Machine-learning estimates, not calculations

crystal, space group, case, method, remark, result
HfO4Si, "I41/amd, tetragonal", H–Zn defect pair (H_{i}–Zn_{Si}), estimated hybrid DFT (HSE06), shallow levels aren't counted, (+2/+1) thermodynamic transition level below the conduction band edge 7.23 eV
alpha-Al2O3, R-3c, B on Al's site next to Sn on Al's site, surrogate hybrid DFT (HSE06), -, E_b for neutral defects (positive means attraction) 0.63 eV
diamond cubic Si, Fd-3m, interstitial Cl next to interstitial Fe, ML-hybrid DFT (HSE06), -, E_b for (Cl_{i}–Fe_{i})^{×} from Cl_{i}^{×} + Fe_{i}^{×} (positive means attraction) 0.7 eV
monoclinic O2Zr, "P21/c, monoclinic", Cr–C defect pair (Cr_{i}–C_{Zr}), estimated hybrid DFT (HSE06), -, E_b for neutral defects (positive means attraction) 2.23 eV
HfO4Zr, "Pc, monoclinic", "P–In defect pair (P_{Hf}–In_{Zr}), atomically ordered alloy", surrogate hybrid DFT (HSE06), shallow levels aren't counted, (-2/-4) thermodynamic transition level below the conduction band edge 0.49 eV
GaInO4Zn, "P2/m, monoclinic", "N–Zr defect pair (N_{i}–Zr_{Zn}), atomically ordered alloy", surrogate hybrid DFT (HSE06), shallow levels aren't counted, (+3/+2) thermodynamic transition level below the conduction band edge 2.15 eV
monoclinic HfO2, P21/c, Ni on Hf's site next to Ti on Hf's site, estimated hybrid DFT (HSE06), -, E_b for (Ni_{Hf}–Ti_{Hf})′′ from Ni_{Hf}′′ + Ti_{Hf}^{×} (positive means attraction) 0.24 eV
ZnO, P63mc, "Ni migration by the interstitial mechanism, wurtzite, charge +1", estimated DFT (r2SCAN), -, migration barrier 0.45 eV
NZr, "Fm-3m, cubic", "V_{N}-mediated B_{N} diffusion, rock-salt", surrogate DFT (r2SCAN), -, migration barrier 4 eV
zircon (O4SiZr), -, Mn–Sr defect pair (Mn_{i}–Sr_{Zr}), surrogate hybrid DFT (HSE06), shallow levels aren't counted, (+3/+2) thermodynamic transition level above the valence band edge 0.47 eV
wurtzite AlN, "P63mc, hexagonal", Hf–Fe defect pair (Hf_{Al}–Fe_{Al}), ML-hybrid DFT (HSE06), -, E_b for (Fe_{Al}–Hf_{Al})^{×} from Fe_{Al}′ + Hf_{Al}^{•} (positive means attraction) 0.87 eV
quartz-type GeO2, -, Ta–Li defect pair (Ta_{Ge}–Li_{Ge}), ML-hybrid DFT (HSE06), shallow levels aren't counted, (+2/+1) thermodynamic transition level above the valence band edge 0.65 eV
zinc blende SZn, "F-43m, cubic", O–Ti defect pair (O_{i}–Ti_{Zn}), ML-estimated hybrid DFT (HSE06), -, E_b for (Ti_{Zn}–O_{i})′′ from Ti_{Zn}^{×} + O_{i}′′ (positive means attraction) 0.5 eV
4H-SiC, P63mc, Sc on Si's site next to interstitial Fe, estimated hybrid DFT (HSE06), -, E_b for neutral defects (positive means attraction) 2.65 eV
cubic Y2O3, Ia-3, Mg on Y's site next to interstitial Ni, estimated hybrid DFT (HSE06), shallow levels aren't counted, (0/-1) thermodynamic transition level above the valence band edge 3.55 eV
β-Si3N4, P63/m, Be on Si's site next to Hf on Si's site, estimated hybrid DFT (HSE06), -, E_b for (Be_{Si}–Hf_{Si})′ from Be_{Si}′ + Hf_{Si}^{×} (positive means attraction) 0.42 eV
diamond (C), -, Na–Li defect pair (Na_{i}–Li_{i}), ML-predicted hybrid DFT (HSE06), -, E_b for neutral defects (positive means attraction) 2.96 eV
α-GaN, -, Mn–Hf defect pair (Mn_{i}–Hf_{Ga}), ML-hybrid DFT (HSE06), -, E_b for (Hf_{Ga}–Mn_{i})^{•••} from Hf_{Ga}^{•} + Mn_{i}^{••} (positive means attraction) -0.88 eV
Se2W, "P63/mmc, hexagonal", "vanadium diffusing interstitially, bulk 2H, doubly positive", estimated DFT (r2SCAN), -, migration barrier 1.48 eV
CaF2, Fm-3m, "Hf migration by the interstitial mechanism, fluorite-type, charge +4", ML-predicted DFT (r2SCAN), -, migration barrier 2.85 eV
rutile SnO2, P42/mnm, Zn on Sn's site next to interstitial Cu, surrogate hybrid DFT (HSE06), shallow levels aren't counted, (0/-1) thermodynamic transition level above the valence band edge 2.59 eV
2H-MoS2, P63/mmc, Mg on Mo's site next to Nb on Mo's site, ML-hybrid DFT (HSE06), -, E_b for (Mg_{Mo}–Nb_{Mo})′′ from Mg_{Mo}′ + Nb_{Mo}′ (positive means attraction) -0.28 eV
zinc blende GeSi, -, "Ni–B defect pair (Ni_{Si}–B_{Si}), atomically ordered alloy", ML-predicted hybrid DFT (HSE06), -, E_b for neutral defects (positive means attraction) 0.39 eV
CuAu-type As2GaIn, -, "vacancy–Ti defect pair (V_{In}–Ti_{In}), atomically ordered alloy", estimated hybrid DFT (HSE06), -, E_b for neutral defects (positive means attraction) 0.96 eV